# Output of a DFT surrogate for materials that may not exist (not simulated directly)

We ran ML-r²SCAN on AsGeTe3 (P-31m) (remark: without LO-TO splitting) and found that its highest zone-center phonon frequency is 302 cm-1. When orthorhombic CoAl2IrO8 (cobalt aluminum iridium oxide) (Cmmm, #65) is calculated with ML-r2SCAN+U (remark: without LO-TO splitting), the highest zone-center phonon frequency is 824 cm-1. We ran ML-r2SCAN+rVV10 on melt-quenched amorphous hafnium silicon yttrium lanthanum oxide (Hf0.49Si0.33Y0.14La0.04O1.91) (remark: a learned potential made the glass) and found that its density is 6.38 g/cm³. When Ba2AsF8 (Cm) is calculated with ML-r²SCAN, the formation energy is -3.26 eV/atom. When melt-quenched amorphous aluminum silicon tantalum magnesium oxide (Al0.42Si0.35Ta0.13Mg0.1O1.755) is calculated with ML-r²SCAN (remark: a learned potential made the glass), the formation energy is -3.00 eV/atom. When trigonal Ti4O5N2 (P3_221, #154) is calculated with ML-r²SCAN, the electronic permittivity by r2SCAN is 7.67. We ran ML-r2SCAN+rVV10 on rhombohedral Sm5Th3Sb8 (samarium thorium antimonide) (R-3m, #166) and found that its shear modulus is 39.4 GPa. When melt-quenched amorphous Nb35.7Zr1.5O4.4N58.5 is calculated with ML-r2SCAN+rVV10 (remark: a learned potential made the glass), the formation energy is -1.35 eV/atom. When ML BiOBr supported on TiTe2 is calculated with ML-r2SCAN+rVV10 with HSE06 band edges (remark: this method failed a lab check), the electron barrier is 0.13 eV. When orthorhombic ordered CoAs0.5Sb0.5 (Pmn2_1, #31) is calculated with ML-r²SCAN, the predicted band gap is 0.00 eV. We ran ML-r²SCAN on rhombohedral Hf3Sc2B5Ir5N5(10-14) (R3m, #160) and found that its surface energy is 2.18 J/m2. We ran ML-HSE06 on a native As interstitial in chalcopyrite MgGeAs2 (remark: further charges may be stable) and found that its transition level above valence band (+1/0) is 0.64 eV.